Task: estimate the ML-r²SCAN result for the (110) facet of Ra3Zn6Si4TeO20 (C2/m, monoclinic) (from the bulk band edges).
Answer: electron affinity 2.96 eV

Q: What does ML-r²SCAN give for RbAu(TeO4)2 (P-1)?
A: The mean longitudinal polar phonon is 37.7 meV.